Estimates for ideal, clean interfaces

Q: What does estimated r2SCAN+rVV10 give for Al(111) (Fm3̄m) on top of ZnSnF₆(112̄0) (R3̄) (remark: this method failed a lab check: work of separation)?
A: The work of separation is 1.04 J/m^2.

Task: estimate the estimated r2SCAN+rVV10 result for Co(0001) on top of WSi-terminated W₅Si₃(110) (W5Si3 structure) (remark: this method has passed no lab check, and failed one on pairs that react).
Answer: work of separation 4.64 J/m^2

Q: What does estimated r2SCAN+rVV10 give for ZrB₁₂(100) (Fm3̄m) on top of Pa(110) (I4/mmm)?
A: The work of separation is 4.4 J/m^2.

Q: What does estimated r2SCAN+rVV10 give for LaOF(100) (P4/nmm) on top of CdBr₂(0001) (P6₃mc)?
A: The work of separation is 0.32 J/m^2.